Surrogate-model predictions

compound; case; functional; remark; CBM-referenced depth of ε(0/-1) [eV]
β-Ga2O3; Li replacing a Ga atom next to interstitial C; ML-predicted HSE06; shallow levels aren't counted; 0.57